compound; space group; system; method; remark; result
cubic Cd1 Cr4 Nd1; F-43m; -; ML-r2SCAN; -; shear modulus 37.6 GPa
Ti₃In deposited on a-HfO₂; -; -; ML-r2SCAN; a learned potential made the glass; unrelaxed work of separation 2.86 J/m²
cubic Ce1 Ge9 N13; Fd-3m; -; ML-r2SCAN; -; static permittivity 18.7
orthorhombic La3 Mg7 Pt4; Immm; (0 1 3) facet; ML-r2SCAN; -; surface energy 0.98 J/m2